platinum (Pt) in R-3m, (10-17)-oriented surface
functional: ML-r2SCAN+D4
work function: 5.67 eV

intermetallic BaPdCu(130) in Imma
functional: ML-r2SCAN meta-GGA
work function: 2.34 eV

lanthanum tritelluride (LaTe3) in Cmcm, (010)-oriented surface
functional: ML-r2SCAN+D4
work function: 5.12 eV

Na2La7 in P-3m1, (01-12) surface
functional: ML-r2SCAN meta-GGA
work function: 2.84 eV